Values estimated by a neural network for possibly hypothetical materials (not calculations):

Calculations on Sr4La4ZnFeCu (C2/m) with ML-DFT-r2SCAN yield a rigidity modulus of 11.1 GPa. With ML-DFT-r2SCAN, we obtain for Si2VO5 (C2/c) a rigidity modulus of 67 GPa. With ML-DFT-r2SCAN, we obtain for YZr2Zn3Fe5B2 (Fmmm) a rigidity modulus of 66 GPa. Calculations on Sc2PSe (R-3m) with ML-DFT-r2SCAN yield a rigidity modulus of 64 GPa.